According to ML-r²SCAN+rVV10, triclinic BaMgSe2 (space group P1, #1) has an estimated energy gap of 2.52 eV. According to ML-r2SCAN, the (010) face of triclinic Hf2MnVZn2Au2 (space group P1, #1) has an electron work function of 4.28 eV. At the ML-r²SCAN with HSE06 band edges level, zinc at the vanadium position in monoclinic InVO4 (space group P2/c, #13) (growth conditions giving the lowest defect formation energy) (remark: further charges may be stable) shows a formation energy ΔE_f with the Fermi level at the center of the bandgap of 4.28 eV. At the ML-r²SCAN+rVV10 level, I4/m Ta4N5(001) on Fm-3m CeO2(110) (remark: this method failed a lab check) shows a W_sep of 2.43 J/m2. According to ML-r²SCAN, quasi-harmonic to first order, YMo(BO3)2 (space group R-3) has a mean linear thermal expansion coefficient at 300 K from r2SCAN of 2.9 ×10⁻⁶ K⁻¹. At the ML-r²SCAN+rVV10 level, amorphous 33.3Al2O3-37.3TiO2-29.3SiO2 (mol%) (remark: a learned potential made the glass) shows a Young's modulus E of 117 GPa. According to ML-r2SCAN, trigonal Rb6Re2BHO12 (space group P3, #143) has a formation energy from the elements of -2.01 eV atom⁻¹. According to ML-r²SCAN+rVV10, a Pd(111) coating on C40-type TaSi2(0001) (remark: this method failed a lab check) has a W_sep of 4.90 J/m2. According to ML-r²SCAN+rVV10, orthorhombic NaLiGe2N2 (space group Pmn21, #31) has an estimated energy gap of 1.80 eV. According to ML-r2SCAN, Sc2IrSi (space group P63/mmc) has a formation energy from the elements of -0.94 eV atom⁻¹. At the ML-r2SCAN level, amorphous W68Mn27Ca5 oxynitride with 50% N (remark: a learned potential made the glass) shows a static dielectric constant of 17.6. According to an ML model of a dielectric-dependent hybrid + spin-orbit coupling, the junction between CaZrO3 and SrSnO3, (001) orientation, at the in-plane lattice constant of SrTiO3 (remark: this method failed a lab check) has a valence band offset of CaZrO3 with respect to SrSnO3 of 0.37 eV. According to ML-r²SCAN+rVV10, the (101) face of tetragonal BeZnTe2 (space group I-42d, #122) has a γ_surf of 0.65 J/m2. At the ML-r²SCAN+rVV10 level, tetragonal InSb2 (space group P41212, #92) shows a shear elastic modulus of 16.6 GPa. According to ML-r²SCAN+rVV10, the (011) surface of POBrF2 (space group Pnma) has a γ_surf of 0.11 J/m2. According to ML-r²SCAN+rVV10, the (013) face of orthorhombic Ba2PdZn (space group Amm2, #38) has an electron work function of 2.43 eV.